Surrogate-model predictions

We ran ML-r²SCAN+rVV10 on Pm-3m Pd3Sn(100) on Fm-3m Ir(111) and found that its ideal work of separation is 4.1 J m⁻².